Every entry in this file is a machine-learned estimate of what the listed functional would return, not a calculated or measured result. Some random noise has been added.

For a single Au atom replacing Si adjacent to a single Li interstitial in SiGe, the neutral-state binding energy expected from ML-predicted HSE06 is about 1.1 eV.
With the ML-predicted HSE06 functional, the interstitial-to-cluster binding energy for germanium containing the Cl_i defect attached to a single In3V defect (remark: all defects neutral) works out to 3.4 eV.
Within ML-predicted r2SCAN+rVV10, the relaxed separation work for Al(111) in contact with TaN(11-20) (ε-TaN structure) across an interface containing P impurities at 4.6e14 cm⁻² (remark: this method has passed no lab check, and failed one on pairs that react) comes to 1.2 J/m2.
According to ML-predicted r2SCAN, the relaxed work of separation for MgO(001) (rock salt structure) coated with Ru(0001), with S at a coverage of 0.73 ML at the boundary (remark: not checked against measurements) equals 0.2 J/m2.
ML-predicted HSE06 | an extra Li atom between lattice sites in the first coordination shell of an interstitial Ag atom in SiO2 | pair stabilization energy (energy saved by combining two neutral defects into a neutral complex) | 1.05 eV
ML-predicted HSE06 neutral-state binding energy for O at an interstitial site and Sc on the Ge sublattice side by side in SiGe (F-43m): 1.5 eV.
For reference, the ML-predicted HSE06 neutral-pair binding energy for the Nb_Ge substitutional defect and N on the Si sublattice in adjacent positions in the SiGe, ordered as zinc blende (the real alloy is random) lattice is 2.3 eV.
In this work, the binding energy (energy released when two neutral defects form a neutral pair) for one Li atom in an interstitial position paired with the La_Si substitutional defect at nearest-neighbour distance in SiGe (F-43m) at the ML-predicted HSE06 level is 1.7 eV.
For a system consisting of the CuZn(110)/Mg-ended KMgF3(001) (cubic perovskite structure) boundary decorated with Al impurities at 4.2e14 cm⁻² (remark: this method failed a lab check: a work of adhesion's change between two substrates), the ML-predicted r2SCAN+rVV10 relaxed separation work (lower of the values for leaving the impurity on the film or on the substrate) is 0.6 J/m2.
Question: For substitutional C in the interfacial region of FeB4 (relaxed from COD 1512396)/Si(110) (remark: an idealized interface), what is the dopant segregation energy in ML-predicted r2SCAN? Answer: -0.75 eV.
